Estimates, from a fitted model

For each compound: ML-estimated band gap [electron-volts]; ML-estimated Young's modulus [GPa]; ML-estimated melting point T_m [K]; ML-estimated bulk modulus [GPa]; ML-estimated formation enthalpy [eV/atom]
Cu2GeS2.74Se0.26 | 1.6 80 1044 78 -0.38
Sr0.98Ba0.02Ru2O6 (strontium barium ruthenium oxide) | 0.38 99 1441 91 -1.56
SrLu2Se4 (strontium lutetium selenide) | 2.3 75 1848 60 -2.13
Cs2CdRe2S6 (cesium cadmium rhenium sulfide) | 1.5 28.0 1132 19.7 -0.83
CaHgGeS4 | 2.9 51 1150 43.2 -0.95
K3Nb2In15S22 (potassium niobium indium sulfide) | 1.9 40.8 1145 32.9 -0.85
Cd1.7Ca0.3NF | 2.4 108 1333 102 -1.08
Pb0.96Ag0.04Se | 0.27 64 1279 51 -0.49
Ir6Ga32S21 (iridium gallium sulfide) | 1.9 105 1325 84 -0.74
Cu1.93Zn0.98Si1.03Se3.8O0.2 | 2.2 76 1240 74 -0.56
KGdZnTe3 (potassium gadolinium zinc telluride) | 2.0 32.4 1302 23.0 -1.22
Pr0.98Sb0.81Te0.363S0.847 | 0.75 86 1716 68 -1.60
Cs0.4K3.6Cr6W3O24 | 1.7 66 1278 45.6 -2.16
Ca2MgCu2Se5 (calcium magnesium copper selenide) | 1.6 61 1272 51 -1.25
NaSr4Nb3O12 | 4.0 161 1866 124 -3.13
SrCoO2 | 2.1 116 1821 97 -2.17
Cd0.2Ga0.8Sb0.95Te0.05 | 0.59 70 897 54 -0.18
K3FeC6Ir6 | 1.0 100 1505 85 0.00
FeGeAs2 | 0.44 112 1028 81 -0.12
K2Pt0.98Re0.02I6 (potassium platinum rhenium iodide) | 1.4 15.6 717 14.9 -0.84
Rb3Gd0.08Tb1.92DyTe6 | 2.1 42.6 1541 28.9 -1.57
Tl2SnAs1.4Sb0.6S6 | 1.7 32.7 743 24.1 -0.37
RbScRe2O9 (rubidium scandium rhenium oxide) | 3.8 38.1 1157 21.5 -2.21
NiC2(SeN)2 | 2.2 35.3 715 20.5 0.26